Estimates, from a fitted model

Columns: ML-estimated average atomic volume [Å³]; ML-estimated isotropic shear modulus [gigapascals]
Ga2Ge is 19.81 31.4
CuN2O14Re2Y2 is 13.72 26.5
CsH6NaO6S is 12.12 10.0
SiTeH9C3OCl5 is 16.08 4.03
CaCrSO6 is 11.90 41.4
Al2MnSb2 is 22.4 31.3
Ce2NaOsS6 [No. 14] is 21.7 25.7
AlBNa2O4 is 11.82 33.7